Compound	Symmetry	Case	Functional	Remark	Result
In0.1875Al0.625Ga0.1875N/Ga0.8125In0.1875N heterostructure, coherently strained to (0001)-oriented GaN	-	-	ML-HSE06+SOC	this method failed a lab check	conduction band offset ΔEc (positive if lower in In0.1875Al0.625Ga0.1875N) -0.7 eV
TaS2(0001) grown on TmIn3(111)	-	-	ML-r2SCAN+rVV10	this method failed a lab check	W_sep 1.4 J/m²
YRh3	Pm-3m, No. 221	-	ML-DFT (r2SCAN)	without LO-TO splitting	maximum zone-center phonon frequency (no LO-TO splitting) 203 cm^-1
Zr4Pd2Ca9	P3m1, No. 156	(01-11)-oriented surface	ML-DFT (PBEsol)	-	surface formation energy 0.7 J/m²
Y2TeSe2	Cm, No. 8	-	ML-r2SCAN+rVV10	without LO-TO splitting	maximum zone-center phonon frequency (no LO-TO splitting) 205 cm^-1
CoAl(110) bonded to MgSiN2(010) (β-NaFeO2 structure)	-	-	ML-r2SCAN+rVV10	this method failed a lab check	W_sep 1.9 J/m²
SrTiO3/Sr0.5Ba0.5HfO3 heterostructure, coherently strained to (001)-oriented BiScO3	-	-	an ML model of a dielectric-dependent hybrid+SOC	this method failed a lab check	valence band offset ΔEv (positive if lower in Ba0.5Sr0.5HfO3) 0.9 eV
CaAl2SiN4	I-42m, No. 121	-	ML-DFT (r2SCAN)	-	ε(0) 10
ZrAl3(101) grown on KTbS2(10-14)	-	-	ML-r2SCAN+rVV10	this method failed a lab check	W_sep 0.9 J/m²
amorphous lanthanum-arsenic-selenium (37 at.% La, 27 at.% As and 36 at.% Se)	-	-	ML-r2SCAN+rVV10	a learned potential made the glass	Young modulus 45 GPa
Mo/CdZnTe2(001)	-	-	ML-DFT (r2SCAN)	-	interfacial energy σ 1.5 J/m²
Fm-3m NbN(100) on Ima2 Ba2In2O5(100)	-	-	ML-r2SCAN+rVV10 with HSE06 band edges	this method failed a lab check	Schottky barrier Φn 0.5 eV
In0.6875Ga0.3125As0.875Sb0.125/AlSb0.5625As0.4375 heterostructure, coherently strained to (001)-oriented AlSb	-	-	ML-HSE06+SOC	this method failed a lab check	valence band offset ΔEv (positive if lower in AlAs0.4375Sb0.5625) 0.2 eV
CaSc2Cu3	P4/mmm, No. 123	-	ML-DFT (r2SCAN)	-	B0 71 GPa
Y6C2AsSe3	C2/m, No. 12	-	ML-DFT (r2SCAN)	-	rigidity modulus 66 GPa
SrZrO3/Bi0.5La0.5ScO3 heterostructure, coherently strained to (001)-oriented YLuO3	-	-	an ML model of a dielectric-dependent hybrid+SOC	this method failed a lab check	conduction band offset ΔEc (positive if lower in SrZrO3) -0.9 eV
CsNd2CoTe4	Cmcm	(130) surface	ML-DFT (r2SCAN)	4f levels left out	ionization potential (IP) 4.0 eV
Ti6GaN	R-3, No. 148	(10-14)-oriented surface	ML-DFT (r2SCAN)	-	vacuum work function 3.6 eV
RbCa2Cl5	P-6m2, No. 187	-	ML-hybrid DFT (HSE06)	-	ε_inf 2.6
Ba0.5Sr0.5Zr0.5Ti0.5O3/Ba0.5Pb0.5Zr0.5Ge0.5O3 on SrZr0.5Ti0.5O3(001)	-	-	an ML model of a dielectric-dependent hybrid+SOC	this method failed a lab check	valence band offset ΔEv (positive if lower in Ba0.5Pb0.5Zr0.5Ge0.5O3) -0.6 eV
Sc2V3O6	Pnma, No. 62	(210)-oriented surface	ML-r2SCAN+U+rVV10	-	ionization potential (IP) 3.0 eV
ordered Cs0.5KRb0.5As	R-3c, No. 167	-	ML-DD-r2SCANH with spin-orbit coupling	-	estimated electronic band gap 1.2 eV
In2CrCl4	I4/mmm, No. 139	-	ML-hybrid DFT (HSE06)	-	estimated electronic band gap 0.0 eV
amorphous Hf68Ta28Al4 oxide	-	-	ML-r2SCAN with HSE06's shift	a learned potential made the glass; this method failed a lab check	estimated Tauc bandgap Eg 5.0 eV